Estimates from a network trained on simulations (not simulated directly).

AtNa<sub>3</sub>O<sub>4</sub> (space group #44) / ML-r²SCAN+rVV10 / m<sub>h</sub> 1.50 m0
gallium antimonide (GaSb) (space group #186), point defect Mg<sub>Ga</sub> / ML-HSE06 (remark: further charges may be stable) / (-/0) defect level above the top of the valence band 0.02 eV